Rough figures, taken from calculations and perturbed at random

Formula; System; Functional; Remark; Binding energy (positive if they attract) (N_O(+4) + v_O(+2) → N_O–v_O(+6)) [eV]
baddeleyite-type HfO2; N–vacancy complex (N(O)–Va(O)); approximate HSE06; N_O–v_O(+6) may not be converged; -1.16